Machine-learning estimates, not calculations

Within ML-hybrid DFT (HSE06), the O_i–Te_O center in monoclinic hafnium dioxide (remark: shallow levels aren't counted) is found to have a transition level above valence band (+6/+4) of 0.77 eV.